Q: What does an ML model of the study of a defect (r2SCAN, against HSE06's band edges) give for interstitial Na in lanthanum gallium garnet (La3Ga5O12) (No. 230) (remark: further charges may be stable)?
A: The ΔE_f of the defect at midgap under optimal growth conditions for its formation is 1.68 eV.

Task: estimate the ML-r²SCAN result for TaGaCa2O6 (No. 99).
Answer: predicted energy gap 3.39 eV